Estimated by a model fitted to DFT

TiO<sub>2</sub> in I4<sub>1</sub>/amd, interstitial Ge diffusion, anatase, q = +2
functional: ML-estimated r2SCAN
migration barrier: 1.13 eV

SiC in P6<sub>3</sub>mc, interstitial P diffusion, 4H, q = +1
functional: ML-predicted r2SCAN
migration barrier: 1.47 eV